A machine-learned model estimated all of the following values to approximate the stated functional; they are not calculations or measurements. Some random noise has been added.

ML-estimated r2SCAN | an interstitial Al atom at the plane of contact between NbGe2 (CrSi2 type) and Si(110) (remark: an idealized interface) | bulk-to-interface transfer energy (dopant energy at the best interface site minus that in the semiconductor) | about -2.9 eV
Method: ML-estimated r2SCAN; property: segregation energy per dopant atom; structure: N on the Si sublattice at the Si(001) face beneath a layer of WC (remark: an idealized interface); value: -2.8 eV.
Our ML-estimated r2SCAN estimate of the dopant segregation energy (best interface site relative to the semiconductor interior, negative if the interface is preferred) for a single Ti interstitial at the interface between V (bcc) and SiGe(110) (remark: an idealized interface) is -2.4 eV.
The ML-estimated r2SCAN data give the minimum segregation energy (interface minus semiconductor interior, at the most favourable site) for one Al atom in place of a host Si atom at the interface between amorphous Y2O3 and SiGe(001) (remark: an idealized interface; a learned potential made the glass) as about -0.7 eV.
Entry for one C atom in an interstitial position at the interface of SiGe(001) with an overlayer of Er (remark: an idealized interface): ML-estimated r2SCAN segregation energy (dopant energy at the best interface site minus that inside the semiconductor) = -3.8 eV.
Question: For interstitial Ag at the boundary between Si(111) and a film of Fe3Si (remark: an idealized interface), what is the energy of segregation (dopant at the optimal interface site minus dopant in the semiconductor) in ML-estimated r2SCAN? Answer: -2.14 eV.
For a single Cr interstitial at the interface between Tl (hcp) and Ge(001) (remark: an idealized interface), we find the ML-estimated r2SCAN segregation energy (negative when the best interface site is more stable than a site inside the semiconductor) to be -1.2 eV.
